CdSrCu2Se2F2 in P4mm | ML-DFT-r2SCAN | CB1–CB2 separation: 1.63 eV
C₈H₉O₃In in P2₁ | ML-r2SCAN+rVV10 | CB1–CB2 separation: 0.02 eV
RbKSnF₆ in P312 | ML-DFT-r2SCAN | CB1–CB2 separation: 3.72 eV
CeMoO₅ in C2/c | ML-DFT-r2SCAN | CB1–CB2 separation: 0.00 eV